Q: What does ML-r2SCAN give for BaCa7V8As8O48 (space group P21/c)?
A: The universal anisotropic index is 0.4.

Q: What does ML-r2SCAN+rVV10 give for monoclinic C$_{13}$H$_{16}$O$_{3}$Si (space group Cc)?
A: The universal anisotropic index is 2.2.

Q: What does ML-r2SCAN give for cubic MgTi$_{3}$ (space group Pm$\bar{3}$m)?
A: The universal anisotropic index is 1.5.

Q: What does ML-r2SCAN give for tetragonal GaMgSi$_{4}$Zn$_{2}$ (space group P4/mmm)?
A: The universal anisotropic index is 2.8.

Q: What does ML-r2SCAN give for rhombohedral CaPd$_{3}$ (space group R$\bar{3}$m)?
A: The universal anisotropic index is 0.5.

Q: What does ML-r2SCAN give for hexagonal AlIr$_{7}$Ni$_{21}$Sc$_{5}$ (space group P$\bar{6}$2m)?
A: The universal anisotropic index is 0.17.

Task: estimate the ML-r2SCAN+U result for rhombohedral AuO$_{6}$Sr$_{3}$Y (space group R$\bar{3}$c).
Answer: universal anisotropic index 0.4

Task: estimate the ML-r2SCAN result for Sc4Cu2Ru (space group R-3m).
Answer: universal anisotropic index 0.4

Task: estimate the ML-r2SCAN result for Sm7Fe3SbMo14P14 (space group P23).
Answer: universal anisotropic index 0.10

Q: What does ML-r2SCAN give for Zn7Ga (space group Fm-3m)?
A: The universal anisotropic index is 4.

Q: What does ML-r2SCAN give for orthorhombic Ni$_{4}$P$_{4}$Sc$_{3}$ (space group Immm)?
A: The universal anisotropic index is 0.07.

Q: What does ML-r2SCAN+U give for rhombohedral F$_{6}$MnRa (space group R$\bar{3}$m)?
A: The universal anisotropic index is 1.0.